Compound	Symmetry	System	Functional	Remark	Result
single-layer MoTe₂ with an a-Y₀.₈Fe₀.₂O₁.₅ overlayer	-	-	ML-r2SCAN with hybrid band edges	a learned potential made the glass; this method failed a lab check	electron tunneling barrier 2.52 eV
NdNi₇O₁₂	Im-3, #204	(310) slab	an ML model of the study of adsorption in HSE06 (starting from r2SCAN's structures)	-	hybrid-DFT (HSE06) adsorption energy for *H -2.03 eV
Al	Im-3m, #229	dilute Y solute	ML-DFT-r2SCAN	-	heat of solution ΔH_sol from the pure element -0.67 eV
Ti₃Si₃Sn₂O₁₆	P6₃/m, #176	-	ML-DFT-r2SCAN	-	high-frequency dielectric constant ε∞ (r2SCAN) 3.74
ZrB₈C₇	R-3m, #166	neutral carbon vacancy (V_C), C-rich growth conditions	ML-DFT-r2SCAN	-	formation energy 1.69 eV
Sc₂InSiSe₄	P-3m1, #164	-	ML-DFT-HSE06	-	E_form -1.27 eV/atom
EuCoO₃ perovskite	-	(121) slab	ML-r2SCAN+U	-	surface energy 1.38 J/m²
TlAuO	P-4m2, #115	-	ML-r2SCAN+rVV10	-	E_form -0.40 eV/atom
Hf₂Ni deposited on ZnO(10-10)	-	-	ML-r2SCAN with HSE06 band edges	this method failed a lab check	electron Schottky barrier -0.30 eV
AgY₂CuSe₄	Pmn2₁, #31	-	ML-r2SCAN+rVV10	-	electron effective mass 0.69 m0
Mg₇Nb₆Mo₂O₂₈	Pm-3m, #221	(100) slab, from the bulk band edges	ML-DFT-HSE06	-	E_vac − E_VBM 8.22 eV
In0.6875Ga0.3125As/In0.9375Ga0.0625As0.75P0.25 on InP(001)	-	-	ML-HSE06 + spin-orbit coupling	this method failed a lab check	conduction band step from In₀.₆₈₇₅Ga₀.₃₁₂₅As to In₀.₉₃₇₅Ga₀.₀₆₂₅As₀.₇₅P₀.₂₅ 0.05 eV